These calculated values have been blurred a little, so none is exact

hafnium oxide (HfO₂) (Pca2₁), pair made of Hf-site Sc and Hf-site Sc; approximate HSE06 hybrid DFT (remark: the host may rearrange around Sc_Hf–Sc_Hf(+1)); trap level Et − Ev (1+/0): 0.34 eV
wurtzite GaN (P63mc), Ca on Ga's site next to Li on Ga's site; approximate HSE06 hybrid DFT; trap level Et − Ev (2-/3-): 1.94 eV